AuFe$_2$I$_2$ (2L) by ML-r2SCAN+rVV10 (remark: this method failed a lab check) -> work of separation W$_{sep}$ 0.290 J/m2
ZrNI bilayer (space group No. 59) by ML-r2SCAN+rVV10 (remark: this method failed a lab check) -> work of separation W$_{sep}$ 0.261 J/m2